Q: What does ML-r2SCAN+SOC give for strontium dialuminate (space group Pmn21)?
A: The valence spin splitting is 0.01 meV.

Q: What does ML-r2SCAN+SOC give for Ga6La4O15 (space group C2/c)?
A: The valence spin splitting is 0.00 meV.

Q: What does ML-r2SCAN+SOC give for Sn4Au4ZrTi2 (space group I-42m)?
A: The valence spin splitting is 1.00 meV.

Q: What does ML-r2SCAN+SOC give for ScCu3S3 (space group R-3)?
A: The valence spin splitting is 0.00 meV.

Task: estimate the ML-r2SCAN+SOC result for LiCs2As3F12 (space group R-3).
Answer: valence spin splitting 0.00 meV

Task: estimate the ML-r2SCAN+SOC result for C11H24RbNO2 (space group P-1).
Answer: valence spin splitting 0.00 meV

Q: What does ML-r2SCAN+SOC give for ScRa6BAs2S14 (space group P21)?
A: The valence spin splitting is 0.37 meV.

Task: estimate the ML-r2SCAN+SOC result for C6H6N10O10 (space group R3).
Answer: valence spin splitting 0.02 meV

Task: estimate the ML-r2SCAN+SOC result for Al4BeO7 (space group Pmn21).
Answer: valence spin splitting 0.04 meV

Q: What does ML-r2SCAN+SOC give for C11H9N3O4 (space group P21/m)?
A: The valence spin splitting is 0.00 meV.

Q: What does ML-r2SCAN+SOC give for CsWO2F5 (space group C2)?
A: The valence spin splitting is 1.75 meV.

Q: What does ML-r2SCAN+SOC give for Si11H12N4O (space group P-1)?
A: The valence spin splitting is 0.00 meV.

Q: What does ML-r2SCAN+SOC give for Ra3Se2S (space group C2/c)?
A: The valence spin splitting is 0.00 meV.

Q: What does ML-r2SCAN+SOC give for K2GeF4 (space group Cmcm)?
A: The valence spin splitting is 0.00 meV.

Q: What does ML-r2SCAN+SOC give for TmLaGeSe2S2 (space group P31c)?
A: The valence spin splitting is 8.46 meV.

Task: estimate the ML-r2SCAN+SOC result for SbPSe (space group P1).
Answer: valence spin splitting 57.14 meV